Q: What does ML-r²SCAN give for Ca3Pd4Zn4 in Immm?
A: The states at Fermi level is 0.369 per eV per atom.

Q: What does ML-r²SCAN+rVV10 give for SrSn3I8 in R-3m?
A: The hole mass (along c) is 1.81 m_e.

Task: estimate the ML-r²SCAN result for Zn2SnTe4 in P4122.
Answer: predicted least direct gap 0.27 eV

Task: estimate the ML-r²SCAN result for YAgGe2 in Cmcm.
Answer: resistivity times mean free path 23.5 ×10⁻¹⁶ Ω m²